Surrogate-model predictions

ML-estimated r²SCAN+rVV10 predicts that Ta2Si (112)/TaRu (110) has a work of separation W_sep of 4.72 J/m^2.

ML-estimated r²SCAN+rVV10 gives I4/mmm Gd2BiO2(101) on P6/mmm TaB2(10-11) a work of separation W_sep of 1.5 J/m^2.

ML-estimated r²SCAN+rVV10 gives Fm-3m Al(111) on Pnma GdScO3(110) (remark: this method failed a lab check: work of separation) a work of separation W_sep of 1.37 J/m^2.

ML-estimated r²SCAN+rVV10 gives Mg (10-11)/ScPO4 (100) (remark: this method failed a lab check: work of separation) a work of separation W_sep of 0.86 J/m^2.

ML-estimated r²SCAN+rVV10 gives Pm-3n Nb3Pt(111) on P63/mmc Ru(0001) a work of separation W_sep of 4.86 J/m^2.

ML-estimated r²SCAN+rVV10 gives P63/mmc Lu(10-10) on P-6m2 TaN(11-20) a work of separation W_sep of 3.79 J/m^2.

ML-estimated r²SCAN+rVV10 gives Ti3SiC2 (0001)/FeCo (110) a work of separation W_sep of 4.82 J/m^2.

ML-estimated r²SCAN+rVV10 predicts that HfIr3 (111)/BaMoO3 (111) has a work of separation W_sep of 4.38 J/m^2.

ML-estimated r²SCAN+rVV10 predicts that AlB2-type YSi2 (10-11)/orthorhombic BaTiO3 (010) (remark: this method failed a lab check: work of separation) has a work of separation W_sep of 1.26 J/m^2.

ML-estimated r²SCAN+rVV10 predicts that a film of La (111) on Zr-terminated orthorhombic perovskite-structured SrZrO3 (101) (remark: this method failed a lab check: a work of adhesion's change between two substrates) has a work of separation W_sep of 1.71 J/m^2.

ML-estimated r²SCAN+rVV10 gives YB12 (100)/Bi2Ru2O7 (100) a work of separation W_sep of 3.25 J/m^2.

ML-estimated r²SCAN+rVV10 gives Pm-3m NbIr3(100) on P6/mmm TaB2(10-12) a work of separation W_sep of 5.18 J/m^2.